Estimated by a model fitted to DFT

| Compound | Functional | Remark | Separation work [J/m^2] |
|---|---|---|---|
| ThRh3(100)/VRh3(100) junction | estimated r²SCAN+rVV10 | - | 5.58 |
| Sc2C(01-11)/Ru4Si3(001) junction | estimated r²SCAN+rVV10 | - | 3.41 |
| TiSi2(001) (Cmcm)/Pd2Si(10-10) junction | estimated r²SCAN+rVV10 | - | 3.13 |
| Cu2CdSiTe4(110)/ThSe2(101) junction | estimated r²SCAN+rVV10 | - | 0.47 |
| BaMoO3(100)/CuInO2(01-12) junction | estimated r²SCAN+rVV10 | this method failed a lab check: work of separation | 1.29 |
| Fm-3m Au(111) on P4/mmm FePd(001) | estimated r²SCAN+rVV10 | - | 3.58 |
| Ni2In3(10-10)/AlInN2(110) [wurtzite (10-10)] junction | estimated r²SCAN+rVV10 | this method failed a lab check: work of separation | 1.94 |
| Mo(100)/Sr2NI(11-20) junction | estimated r²SCAN+rVV10 | this method failed a lab check: work of separation | 1.51 |